Values estimated by a neural network for materials that may not exist (not calculations)

We ran ML-DFT (r2SCAN) on a (11$\bar{2}$0)-oriented Be$_{3}$CGeSe$_{3}$ surface (R3m, #160) and found that its ionization potential is 5.57 eV. When the La (111)–B-terminated aluminium diboride-structured AlB$_{2}$ (0001) interface is calculated with ML-r²SCAN+rVV10 (remark: this method failed a lab check), the W$_{sep}$ is 3.90 J m-2. When Y2ZrPo5 (Pnma) is calculated with ML-DFT (r2SCAN), the high-frequency dielectric constant is 14.9. When MnCo3 (Pm-3m) is calculated with ML-DFT (r2SCAN), the average linear thermal expansion coefficient at 300 K is 12.5 ppm/°C. When MnTeS in bilayer form is calculated with ML-r²SCAN+rVV10 (remark: this method failed a lab check), the work of separation W$_{sep}$ is 0.348 J m-2. We ran ML-DFT (r2SCAN) on indium dissolved at low concentration in Ta (Im$\bar{3}$m, #229) and found that its solution energy relative to the elemental solute is 0.12 eV. We ran ML-hybrid DFT (HSE06) on Ga$_{3}$O$_{6}$P (C2, #5) and found that its high-frequency dielectric constant is 3.32. We ran an ML model of a dielectric-dependent hybrid with spin–orbit coupling on the junction between LaAlO$_{3}$ and AgTa$_{x}$Sb$_{1-x}$O$_{3}$ (x = 0.75) (substrate: NaTa$_{0.5}$Sb$_{0.5}$O$_{3}$(001)) (remark: this method failed a lab check) and found that its valence-band edge of LaAlO$_{3}$ above that of AgTa$_{0.75}$Sb$_{0.25}$O$_{3}$ is -0.56 eV. When the (20-21) surface of PtBi (P63/mmc) is calculated with ML-RPBE, the DFT (RPBE) adsorption energy for H* is -0.12 eV. We ran ML-hybrid DFT (HSE06) on the beryllium gallium nitride Be$_{3}$GaN$_{3}$ (C2/m, #12) and found that its predicted bandgap is 4.39 eV. We ran ML-r²SCAN+rVV10 on the Li-Mg-Cd-Bi compound Li$_{2}$MgCdBi$_{2}$ (P$\bar{4}$m2, #115) and found that its K$_{0}$ is 36.1 GPa. We ran ML-r²SCAN+rVV10 on TiO$_{2}$ (101) [P4$_{2}$/mnm] covered by WN (10$\bar{1}$0) [P$\bar{6}$m2] (remark: this method failed a lab check) and found that its W$_{sep}$ is 1.79 J m-2. When amorphous P$_{42}$S$_{58}$ is calculated with ML-r²SCAN+rVV10 (remark: a learned potential made the glass), the energy of formation from the elements is -0.14 eV atom⁻¹. When Cu$_{2}$CdSiTe$_{4}$ (001) [I$\bar{4}$2m] covered by NbN (100) [Fm$\bar{3}$m] is calculated with ML-r²SCAN+rVV10 (remark: this method failed a lab check), the W$_{sep}$ is 0.89 J m-2. When the silver bismuth zirconium sulfide AgBiZrS$_{4}$ (Imma, #74) is calculated with ML-DFT (r2SCAN) (remark: without LO-TO splitting), the highest optical phonon frequency at Γ is 335 cm^-1. When Al$_\text{N}$ in Al$_{3}$LiN$_{6}$Na$_{2}$Sr$_{3}$ (Pn$\bar{3}$m, #224) is calculated with ML-r²SCAN with HSE06 band edges (remark: further charges may be stable), the (+/0) thermodynamic transition level above the valence band edge is 1.70 eV. When C$_{2}$CaMgO$_{6}$ (C2/c, #15) is calculated with ML-DFT (r2SCAN), the ε$_{s}$ is 7.5. When the junction between Al$_{0.625}$Ga$_{0.375}$As$_{0.875}$P$_{0.125}$ and InP$_{1-x}$Sb$_{x}$ (x = 0.1875) (substrate: GaAs(001)) is calculated with ML-HSE06 with spin–orbit coupling (remark: this method failed a lab check), the conduction-band edge of InP$_{0.8125}$Sb$_{0.1875}$ above that of Al$_{0.625}$Ga$_{0.375}$As$_{0.875}$P$_{0.125}$ is -0.52 eV. We ran ML-DFT (r2SCAN) on Si4CF12 (I23) and found that its formation energy per atom is -3.03 eV atom⁻¹. When the zinc iron nickel oxide ZnFe$_{6}$Ni$_{4}$O$_{14}$ (Pma2, #28) is calculated with ML-hybrid DFT (HSE06), the predicted bandgap is 2.71 eV. We ran ML-DFT (r2SCAN) on the Ir-Cu-Fe compound IrCu$_{6}$Fe (Pm$\bar{3}$m, #221) and found that its predicted bandgap is 0.00 eV. We ran ML-r²SCAN+U+rVV10 on the lithium lead oxide LiPbO$_{2}$ (P2$_{1}$/m, #11) and found that its K$_{0}$ is 66 GPa. When the indium nitride In$_{2}$N (I$\bar{4}$2d, #122) is calculated with ML-DFT (r2SCAN), the predicted bandgap is 0.00 eV. When CdMo$_{2}$O$_{11}$Pb$_{2}$Pu (P$\bar{1}$, #2) is calculated with ML-r²SCAN+U (remark: without LO-TO splitting), the highest optical phonon frequency at Γ is 884 cm^-1. We ran ML-r²SCAN with HSE06 band edges on V$_\text{O}$ in barium aluminum gallium oxide BaAl$_{6}$Ga$_{6}$O$_{19}$ (P6$_{3}$mc, #186) (remark: further charges may be stable) and found that its (+/0) thermodynamic transition level above the valence band edge is 3.32 eV. We ran ML-r²SCAN with HSE06's shift on amorphous Sb$_{29}$Te$_{17}$Se$_{54}$ (remark: a learned potential made the glass; this method failed a lab check) and found that its predicted band gap energy by the Tauc method is 0.97 eV. When Eu on InGaP2(110) is calculated with ML-DFT (r2SCAN), the interface energy per unit area is -2.73 J m-2. We ran ML-r²SCAN+rVV10 on the Sb (0001)–rhombohedral perovskite-structured LaAlO$_{3}$ (11$\bar{2}$0) interface (remark: this method failed a lab check) and found that its W$_{sep}$ is 0.40 J m-2. We ran ML-DFT (r2SCAN) on Al3Ti on amorphous HfO2 (remark: a learned potential made the glass; this method failed a lab check) and found that its effective work function is 3.49 eV. We ran ML-DFT (r2SCAN) on AlGaAs$_{2}$ (110) contacted by GdB$_{6}$ and found that its interface energy per unit area is 1.01 J m-2. We ran an ML model of a dielectric-dependent hybrid with spin–orbit coupling on the junction between Sr$_{0.5}$Pb$_{0.5}$Zr$_{0.5}$Sn$_{0.5}$O$_{3}$ and KTaO$_{3}$ (substrate: NdGaO$_{3}$(001)) (remark: this method failed a lab check) and found that its valence-band edge of Sr$_{0.5}$Pb$_{0.5}$Zr$_{0.5}$Sn$_{0.5}$O$_{3}$ above that of KTaO$_{3}$ is 1.11 eV. We ran ML-hybrid DFT (HSE06) on the sodium aluminum oxide NaAlO$_{2}$ (Pbca, #61) and found that its formation energy per atom is -2.67 eV atom⁻¹.